Surrogate-model predictions

## orthorhombic MoP₂(111) covered by cubic TbHg(111)
ML-r2SCAN+rVV10 results
work of separation: 2.7 J/m²

## HfO₂(001) [Pbca] covered by orthorhombic Ag₂BaSnS₄(001)
ML-r2SCAN+rVV10 results
work of separation: 0.8 J/m²

## rhombohedral Bi(0001) covered by orthorhombic LaRh(111)
ML-r2SCAN+rVV10 results
work of separation: 1.3 J/m²

## cubic GaAs(110) covered by monoclinic Cu₂GeSe₃(010)
ML-r2SCAN+rVV10 results
work of separation: 1.4 J/m²

## Fm-3m TaC(100) on Pbca HfO2(001)
ML-r2SCAN+rVV10 results
remark: this method failed a lab check: work of separation
work of separation: 1.9 J/m²

## cubic Ca(110) covered by L12 NbRh₃(111)
ML-r2SCAN+rVV10 results
work of separation: 2.6 J/m²

## tetragonal MgF₂(100) covered by WC-type MoP(101̄1)
ML-r2SCAN+rVV10 results
remark: this method failed a lab check: work of separation
work of separation: 0.6 J/m²

## monoclinic LaTaO₄(100) covered by orthorhombic Hf₃AlN(010)
ML-r2SCAN+rVV10 results
remark: this method failed a lab check: work of separation
work of separation: 1.7 J/m²

## orthorhombic LaYO₃(110) covered by hexagonal Be(0001)
ML-r2SCAN+rVV10 results
remark: this method failed a lab check: work of separation
work of separation: 1.3 J/m²

## hcp Os(101̄0) covered by hexagonal Pm(0001)
ML-r2SCAN+rVV10 results
work of separation: 4.1 J/m²

## P4/nmm ZrSiSe(001) on Pbam Bi2Al4O9(001)
ML-r2SCAN+rVV10 results
remark: this method failed a lab check: work of separation
work of separation: 0.3 J/m²

## monoclinic As₂Te₃(001) covered by hexagonal Re(101̄0)
ML-r2SCAN+rVV10 results
remark: this method failed a lab check: work of separation
work of separation: 3 J/m²